Machine-learning estimates, not calculations

ML-hybrid DFT (HSE06) run on ferroelectric orthorhombic hafnium oxide, W-for-Hf substitution complexed with a Hf vacancy (remark: shallow levels aren't counted) finished: transition level above valence band (-2/-3) = 3.92 eV